Surrogate-model predictions

R-3m PtCoO2(0001) on Fm-3m PbS(110) was studied in surrogate r2SCAN+rVV10 (remark: this method failed a lab check: work of separation), where its interfacial work of separation equals 2.76 J/m2.
R-3m As(0001) on R-3m RbHoO2(10-11) was studied in surrogate r2SCAN+rVV10 (remark: this method failed a lab check: work of separation), where its interfacial work of separation equals 0.36 J/m2.
Within surrogate r2SCAN+rVV10, ThCl4(001) on BiOBr(001) is found to have an interfacial work of separation of 0.27 J/m2.
Within surrogate r2SCAN+rVV10, KCl(100) on BaO2(001) is found to have an interfacial work of separation of 0.29 J/m2.
Im-3m W(100) on P63/mmc MoSe2(0001) was studied in surrogate r2SCAN+rVV10 (remark: this method failed a lab check: work of separation), where its interfacial work of separation equals 1.62 J/m2.
Within surrogate r2SCAN+rVV10, HfRu(110) on BiOCl(001) (remark: this method failed a lab check: work of separation) is found to have an interfacial work of separation of 0.82 J/m2.
Within surrogate r2SCAN+rVV10, an Al3Sc(111) coating on B-ended aluminium diboride-type AlB2(0001) (remark: this method has passed no lab check, and failed one on pairs that react) is found to have an interfacial work of separation of 3 J/m2.
Within surrogate r2SCAN+rVV10, body-centered cubic W(110) on Ge(100) (remark: this method failed a lab check: work of separation) is found to have an interfacial work of separation of 2.78 J/m2.
Within surrogate r2SCAN+rVV10, RuO2(101) on PtTe(0001) is found to have an interfacial work of separation of 0.63 J/m2.
Co2AlSi2(01-11) on TiPtGe(100) was studied in surrogate r2SCAN+rVV10 (remark: this method failed a lab check: work of separation), where its interfacial work of separation equals 2.95 J/m2.
Within surrogate r2SCAN+rVV10, PtSi(101) on CoPt(100) is found to have an interfacial work of separation of 3.78 J/m2.
CuAl(11-2) on SrMg(100) was studied in surrogate r2SCAN+rVV10, where its interfacial work of separation equals 2.09 J/m2.
I4/mmm In(001) on R-3c InF3(11-20) was studied in surrogate r2SCAN+rVV10 (remark: this method failed a lab check: work of separation), where its interfacial work of separation equals 0.6 J/m2.
P-3m1 Ta2C(01-11) on R-3 SbI3(10-11) was studied in surrogate r2SCAN+rVV10 (remark: this method failed a lab check: work of separation), where its interfacial work of separation equals 1.61 J/m2.
Ir(100) on MnGa(001) was studied in surrogate r2SCAN+rVV10, where its interfacial work of separation equals 6.58 J/m2.
P21/c Bi2O3(10-1) on I4/mmm Sr2TiO4(001) was studied in surrogate r2SCAN+rVV10, where its interfacial work of separation equals 0.58 J/m2.
Pnma TiB(101) on Cmmm BiTi8O7(010) was studied in surrogate r2SCAN+rVV10, where its interfacial work of separation equals 3.61 J/m2.
Within surrogate r2SCAN+rVV10, Fm-3m Pd(100) on Fd-3m LaRu2(100) is found to have an interfacial work of separation of 3.99 J/m2.
Pm-3m TiRu(110) on Fd-3m TiW(100) [bcc (100)] was studied in surrogate r2SCAN+rVV10, where its interfacial work of separation equals 4.46 J/m2.
Pm-3m HoTl(111) on Fm-3m Mg2Sn(111) was studied in surrogate r2SCAN+rVV10 (remark: this method failed a lab check: work of separation), where its interfacial work of separation equals 1.4 J/m2.
Pbcm PbO(100) on Pnma LaFeO3(110) was studied in surrogate r2SCAN+rVV10, where its interfacial work of separation equals 0.59 J/m2.
LaYO3(001) on MgB7(010) was studied in surrogate r2SCAN+rVV10, where its interfacial work of separation equals 1.99 J/m2.
Within surrogate r2SCAN+rVV10, Ni3N(0001) on TlInS2(0001) (remark: this method failed a lab check: work of separation) is found to have an interfacial work of separation of 1.01 J/m2.
Fm-3m NbC(100) on Im-3m W(110) was studied in surrogate r2SCAN+rVV10, where its interfacial work of separation equals 3.93 J/m2.